hexagonal Ba7GaNi6O18 [P-6m2]
functional: ML-r2SCAN
Debye temperature from the mean phonon frequency: 587 K